bilayer of NbOCl2 | ML-r²SCAN+rVV10 (remark: this method failed a lab check) | ideal work of separation: 0.218 J/m²
Rh3Ni5 (Cmmm), (221) surface | ML-RPBE | Ead of H using RPBE: -0.45 eV
TbAg3S3 (R-3), (11-23) surface | ML-DFT (r2SCAN) (remark: 4f levels left out) | ionization potential: 5.36 eV
LaTi2Al10Ni8Pd3Pt2 (I4/mmm) | ML-DFT (r2SCAN) | rigidity modulus: 64 GPa